These calculated values have been blurred a little, so none is exact

baddeleyite-type HfO$_{2}$, Ca$_{\mathrm{Hf}}$-Y$_{\mathrm{Hf}}$ by approximate HSE06 (remark: the host may rearrange around Ca_Hf–Y_Hf(0); the host may rearrange around Ca_Hf–Y_Hf(-1)) → trap level E$_{t}$ − E$_{v}$ (0/1-) 0.92 eV